Crystal; Space group; Method; Predicted direct band gap deformation potential ∂E_g,dir/∂ln V [eV]
monoclinic Y2BaGe3O10; P21/m; ML-DFT-r2SCAN; -3.05
Sc2S3; C2/m; ML-r2SCAN+rVV10; 2.68